# Properties predicted by machine learning (not first-principles results)

When the HfC(001) (rock salt type)–Na(110) interface is calculated with ML-r2SCAN+rVV10 (remark: this method failed a lab check), the work of separation is 0.93 J/m².